Within ML-DFT (r2SCAN), an Y3Au2 contact on AlP (001) is found to have an areal energy density of the interface of -0.60 J/m2.
VGe2 on c-BN(001) was studied in ML-DFT (r2SCAN), where its areal energy density of the interface equals 4.08 J/m2.
a Hf2Si contact on AlGaSb2 (110) was studied in ML-DFT (r2SCAN), where its areal energy density of the interface equals 1.01 J/m2.
a Hf2Au contact on c-BN (110) was studied in ML-DFT (r2SCAN), where its areal energy density of the interface equals 2.41 J/m2.